Estimates, from a fitted model

Product: CsReBr$_{4}$O$_{2}$
ML-estimated average atomic volume: 30.4 Å³
Product: Ca$_{2}$La$_{2}$CO$_{7}$
ML-estimated linear thermal expansion coefficient: 20.9 10⁻⁶ K⁻¹
Product: Ti$_{3}$AlON
ML-estimated transverse velocity: 5.2 km/s
Product: HgSnAg2Te4
ML-estimated band gap: 0.34 electron volts
Product: Ba$_{2}$SO$_{5}$
ML-estimated band gap: 5.89 electron volts
Product: HfS$_{1.32}$Se$_{0.68}$
ML-estimated band gap: 1.57 electron volts
Product: Cs5AgI6
ML-estimated compressional wave velocity: 2.07 km/s
Product: BaSb$_{2}$Pd$_{2}$
ML-estimated θ_D: 222 K
Product: YCd2Cu9
ML-estimated θ_D: 264 K
Product: Rb$_{2}$Mg$_{2}$Al$_{3}$
ML-estimated θ_D: 256 K
Product: LiBSi$_{3}$O$_{8}$
ML-estimated bulk modulus: 79 GPa
Product: SmO$_{0.7}$Ag$_{0.03}$H$_{1.57}$
ML-estimated band gap: 2.53 electron volts